Surrogate-model predictions

According to ML-estimated r2SCAN, interstitially diffusing Mo in charge state +3 in cuprite Cu2O has a migration energy of 1.12 eV.

According to surrogate r2SCAN, Zr_Al with a neighbouring V_Al in the -2 charge state in AlAs (zinc-blende) has a long-range migration barrier of 2.06 eV.

According to ML-predicted HSE06, interstitial P [+3] in Si3N4 (β-phase) has a migration energy of 0.61 eV.

At the ML-r2SCAN level, Hf_int carrying total charge +2 in rutile TiO2 shows a migration barrier of 1.85 eV.

At the ML-estimated r2SCAN level, interstitial Zn diffusion in ZrO2 in P21/c (monoclinic, charge 0) shows a rate-limiting migration barrier of 2.1 eV.

At the ML-predicted r2SCAN level, Cu in interstitial configuration carrying total charge -1 in HfO2 in Pca21 (polar orthorhombic) shows a rate-limiting migration barrier of 1.2 eV.

At the ML-HSE06 level, Sr_i in the +2 charge state in MoS2 in P63/mmc (bulk 2H) shows a hopping barrier for long-range diffusion of 1.43 eV.

According to ML-estimated r2SCAN, B_Si + V_Si complex, q = -2 in Si in Fd-3m (diamond-cubic) has a migration barrier of 2.25 eV.

At the ML-predicted r2SCAN level, N(i) in the +1 charge state in zinc-blende GaP shows an activation energy for migration of 1.43 eV.

According to ML-predicted r2SCAN, H migration by the interstitial mechanism in SnO2 in P42/mnm (rutile, charge -1) has a kinetic barrier to long-range diffusion of 0.8 eV.